Surrogate-model predictions

cubic Ag(111) deposited on hexagonal NbGe2(0001) by estimated r²SCAN+rVV10 => work of separation 2.22 J/m²
cubic YMg(110) deposited on tetragonal CuGaTe2(110) by estimated r²SCAN+rVV10 (remark: this method failed a lab check: work of separation) => work of separation 1.75 J/m²
hexagonal Cd(0001) deposited on hexagonal YSi2(10-10) by estimated r²SCAN+rVV10 => work of separation 0.97 J/m²
orthorhombic SrNbO3(010) deposited on hexagonal LaSeF(10-10) by estimated r²SCAN+rVV10 (remark: this method failed a lab check: work of separation) => work of separation 1.25 J/m²
Pm-3m MgAg(110) on Fd-3m LuRh2(110) by estimated r²SCAN+rVV10 => work of separation 2.79 J/m²
hexagonal Cd(10-10) deposited on orthorhombic YGe(001) by estimated r²SCAN+rVV10 => work of separation 1.58 J/m²
hexagonal LaCu2(0001) deposited on hexagonal NbGe2(0001) by estimated r²SCAN+rVV10 => work of separation 2.95 J/m²
cubic YPt3(100) deposited on orthorhombic Ca2SiO4(100) by estimated r²SCAN+rVV10 (remark: this method failed a lab check: work of separation) => work of separation 1 J/m²